Rough figures, taken from calculations and perturbed at random.

Next is single-layer MoTe2 contacted by TiN(100), where approximate r²SCAN+rVV10 puts the unrelaxed W_sep at 1.58 J m-2.
For an Al dopant on a Zn site neighboring an In dopant on a Zn site in ZnSe, the approximate HSE metastable transition level ε(1+/2+) measured down from the CBM is -0.04 eV.
According to approximate r²SCAN, the relative energy of the most stable configuration found at 4.33 Å separation (q = -2, closest pair set to zero) for a Ca dopant on an Y site neighboring a N dopant on an O site in C-type Y2O3 equals -0.53 eV.
Approximate r²SCAN predicts the upper bound to the energy barrier for migration in three dimensions for interstitial Pd (Pd_i) diffusion in ZnO (+1 charge state, unpaired electrons: 1) to be about 0.1 eV.
With exchange and correlation described by approximate HSE06+SOC, the VBO (CdS0.6875Se0.0625Te0.25 relative to GaSb) for CdS0.6875Se0.0625Te0.25/GaSb on GaSb(110) is about -1.32 eV.
This section concerns W-vacancy-assisted migration of W-site Re in W (remark: The final single points moved r2SCAN's barrier by +0.27 eV, so it depends on the k-points, or on which electronic state a run finds), whose energy required to form a vacancy in approximate r²SCAN is 4.20 eV.
The table lists the approximate r²SCAN rigid work of separation for Pd3Sr on amorphous SiO2 (remark: a learned potential made the glass) as about 1.1 J m-2.
With exchange and correlation described by approximate r²SCAN, the impurity segregation energy (interface minus bulk GaN) for S substituting for N at the Al0.25Ga0.75N/GaN(0001) heterointerface (at a coverage of 2.85 × 10¹⁴ atoms cm⁻²) is about -0.1 eV.
